Surrogate-model predictions

- diamond cubic Si, substitutional silver on the silicon sublattice paired with an As_Si substitution: ML-estimated HSE06 (remark: shallow levels aren't counted) 0/-1 level relative to the VBM 0.83 eV
- 4H-SiC, substitutional P on the C site as a nearest neighbour of Sb substituting for C: ML-HSE06 (remark: shallow levels aren't counted) +2/0 ionization level above the VBM 3.01 eV
- InGaZnO4 (space group P2/m), niobium replacing an indium atom next to tungsten on the zinc site, an ordered alloy: ML-predicted HSE06 (remark: shallow levels aren't counted) +3/+2 charge-state transition energy above the VBM 2.73 eV
- polar orthorhombic HfO2 (space group Pca21), Ta_Hf-Fe_i complex: surrogate HSE06 (remark: shallow levels aren't counted) transition level for 0/-1 relative to the VBM 4.95 eV
- alpha-quartz SiO2, Ba_Si-Ga_Si complex: estimated HSE06 (remark: shallow levels aren't counted) position of the +1/0 level above the VBM 1.26 eV
- wurtzite GaN (space group P63mc), Mn_Ga-Te_N pair: ML-estimated HSE06 (remark: shallow levels aren't counted) +2/+1 charge-state transition energy above the VBM 0.5 eV
- wurtzite AlN (space group P63mc), C substituting for N and P at a site normally held by N on neighbouring sites: ML-HSE06 (remark: shallow levels aren't counted) transition level above valence band (+3/+2) 0.52 eV
- cubic In2O3, S substituting for O next to one Co atom in an interstitial position: estimated HSE06 (remark: shallow levels aren't counted) transition level above valence band (+4/+2) 0.94 eV